Neural-network predictions.

ML-DFT-r2SCAN predicts that Rb2Bi2Se4O7 (space group C2/m, no. 12) has a mh of 2.55 mₑ.
ML-DFT-r2SCAN predicts that K2Re3S6 (space group C2/c, no. 15) has a mh of 1.55 mₑ.
ML-DFT-r2SCAN predicts that MgAl2TiO6 (space group P21/c, no. 14) has a mh of 3.8 mₑ.
ML-DFT-r2SCAN predicts that Ca3Al2O6 (tricalcium aluminate) (space group I4/mmm, no. 139) has a mh of 1.08 mₑ.
ML-r²SCAN+rVV10 gives C6H20I4Cl2O2Sr (space group P21/c, no. 14) a mh of 4.1 mₑ.
ML-DFT-r2SCAN gives Ba6SmAl(BO3)6 (space group R-3, no. 148) a mh of 13.4 mₑ.
ML-DFT-r2SCAN gives BaSc2Se4 (space group Cmcm, no. 63) a mh of 0.70 mₑ.
ML-DFT-r2SCAN gives GdHf2BiN2O4 (space group I-42m, no. 121) a mh of 0.70 mₑ.
ML-HSE06 with spin-orbit coupling where it matters, averaged at 300 K, over all directions gives BaCe2NiS5 (space group I4/mcm, no. 140) (carriers: both) an average hole effective mass (HSE06) of 8.9 mₑ.
ML-r²SCAN+rVV10 gives Zr2Mn3NbMoS10 (space group Cmc21, no. 36) a mh of 2.06 mₑ.
ML-r²SCAN+rVV10 predicts that Ba6AsP2N (space group P21/c) has a mh of 1.75 mₑ.
ML-DFT-r2SCAN gives BaZrZn2Ge2B34 (space group P2/m, no. 10) a mh of 0.70 mₑ.